Compound & Symmetry & System & Functional & Remark & Result \\
\hline
tetragonal FePt(001) on orthorhombic InVO$_{4}$(011) & - & - & ML-r²SCAN+rVV10 & this method failed a lab check & work of separation (WoS) 2.0 J m-2 \\
P-3m1 PtS2(0001) on P63/mmc Ru(0001) & - & - & ML-r²SCAN+rVV10 & this method failed a lab check & work of separation (WoS) 2.1 J m-2 \\
AlP0.6875Sb0.3125/In0.125Al0.6875Ga0.1875As0.3125P0.6875 on GaAs(001) & - & - & ML-HSE06+SOC & this method failed a lab check & ΔE$_{c}$ (In$_{0.125}$Al$_{0.6875}$Ga$_{0.1875}$As$_{0.3125}$P$_{0.6875}$ relative to AlP$_{0.6875}$Sb$_{0.3125}$) 0.1 eV \\
AgRhSe$_{2}$ & C222$_{1}$ & - & ML-r2SCAN & - & effective hole mass 1.0 mₑ \\
Na(110) on Si-ended Mo5Si3(110) (W5Si3 structure) & - & - & ML-r²SCAN+rVV10 & this method failed a lab check & interfacial cleavage energy 1.3 J m-2 \\
interface between W$_{5}$Si$_{3}$ and Si(110), with Sr segregated at the interface & - & - & ML-r²SCAN with HSE06 band edges & this method failed a lab check & Schottky barrier to the conduction band 0.3 eV \\
CaSc2Si2 & Pmmn & - & ML-r2SCAN & - & E$_{f}$ -0.6 eV/atom \\
SrNi2(PO4)2·2H2O & C2/m & (31-2) surface, from the bulk band edges & ML-r²SCAN+U & - & ionization energy 6.9 eV \\
PdSn$_{4}$O$_{10}$ & Pmn2$_{1}$ & - & ML-r²SCAN+U, with HSE06's ε∞ & - & static dielectric constant ε$_{0}$ 12 \\
Y2Mg2V2Ga4Rh5 & Immm & - & ML-r2SCAN & - & free-carrier plasma frequency 2.4 eV \\
BiSn$_{4}$PTe$_{4}$ & I4 & B on the Sn site & ML-HSE06 & further charges may be stable & charge-state transition level (0/-1) referenced to the VBM 0.0 eV \\
interface between HfN and Si(001), with In segregated at the interface & - & - & ML-r2SCAN & - & interface energy 1.3 J m-2 \\
amorphous La$_{0.61}$Si$_{0.32}$Al$_{0.07}$O$_{1.66}$ & - & - & an ML model of a learned potential & - & mass density 5.1 g/cm3 \\
amorphous tungsten silicon germanium oxynitride (Si/(W+Si+Ge) = 0.31, Ge/(W+Si+Ge) = 0.22, N/(N+O) = 0.28) & - & - & ML-r²SCAN with HSE06's shift & a learned potential made the glass; this method failed a lab check & predicted E$_{g}$ (Tauc) 3.5 eV \\
TaNb$_{2}$Re$_{3}$ & Pm & - & ML-r2SCAN & - & E$_{f}$ -0.3 eV/atom \\
amorphous tin aluminum barium oxynitride (Al/(Sn+Al+Ba) = 0.24, Ba/(Sn+Al+Ba) = 0.11, N/(N+O) = 0.34) & - & - & ML-r²SCAN with HSE06's shift & a learned potential made the glass; this method failed a lab check & predicted E$_{g}$ (Tauc) 2.4 eV \\
junction between LaYO$_{3}$ and LaIn$_{0.5}$Sc$_{0.5}$O$_{3}$ on CaSnO$_{3}$(001) & - & - & an ML model of a dielectric-dependent hybrid+SOC & this method failed a lab check & ΔE$_{v}$ (LaYO$_{3}$ relative to LaSc$_{0.5}$In$_{0.5}$O$_{3}$) 0.0 eV \\
CaPt$_{2}$Si(130) surface & Cmcm & - & an ML model of the study of adsorption in HSE06+D4 (starting from r²SCAN's structures) & - & energy of adsorption of CO from the D4-corrected HSE06 hybrid functional -1.5 eV \\
Ca6AlN5 & P63/mcm & - & ML-r2SCAN & - & static dielectric constant ε$_{0}$ 13 \\
junction between Pb$_{0.5}$Ca$_{0.5}$HfO$_{3}$ and SrSnO$_{3}$ on PbZrO$_{3}$(001) & - & - & an ML model of a dielectric-dependent hybrid+SOC & this method failed a lab check & ΔE$_{v}$ (Ca$_{0.5}$Pb$_{0.5}$HfO$_{3}$ relative to SrSnO$_{3}$) 1.5 eV \\
cubic CsBr(110)/tetragonal CuInSe$_{2}$(101), lattice match 2 & - & - & ML-r²SCAN+rVV10 with HSE06 band edges & - & ΔE$_{v}$ (CsBr relative to CuInSe$_{2}$) -1.9 eV \\
GaPdAg & P4/nmm & - & ML-r2SCAN & - & modulus of elasticity in shear 32 GPa \\
amorphous Ga$_{0.46}$Ti$_{0.3}$In$_{0.24}$O$_{1.65}$ & - & - & ML-r²SCAN+rVV10 & a learned potential made the glass & per-atom formation energy -2.4 eV/atom \\
bcc Cr & - & dilute Ga dopant & ML-r2SCAN & - & enthalpy of solution from the pure element -0.2 eV \\
a-Y$_{0.9}$Ga$_{0.1}$O$_{1.5}$ deposited on Si & - & - & ML-r²SCAN with hybrid band edges & a learned potential made the glass; this method failed a lab check & conduction-edge offset (barrier for electrons) 1.6 eV \\
Be$_{5}$ZnHgTe$_{7}$ & Pmm2 & temperature: 300 & ML-r²SCAN+rVV10 & - & isotropic average of the lattice thermal conductivity tensor at 300 K without isotopic disorder (phonon Boltzmann equation, r2SCAN meta-GGA) 7 W/mK \\
amorphous Si$_{0.62}$Zn$_{0.38}$O$_{1.62}$ & - & - & ML-r2SCAN & a learned potential made the glass & ε$_{s}$ 6.2 \\
In$_{8}$B$_{7}$Ge$_{2}$SiAs$_{14}$(100) surface & Fmm2 & - & an ML model of the study of adsorption in HSE06+D4 (starting from r²SCAN's structures) & - & H adsorption energy (HSE06+D4) -0.7 eV \\
Sr$_{3}$PdAg$_{3}$(001) surface & C2/m & - & ML-r2SCAN & - & surface formation energy 0.6 J m-2 \\
ZrCuGe2 & P4/nmm & - & ML-r2SCAN & - & bulk elastic modulus 126 GPa \\
BaPtGaAl$_{2}$ & I4/m & - & ML-r2SCAN & - & predicted energy gap 0.0 eV \\
ScTi$_{3}$In$_{4}$ & P4/mmm & - & ML-r2SCAN & - & modulus of elasticity in shear 58 GPa \\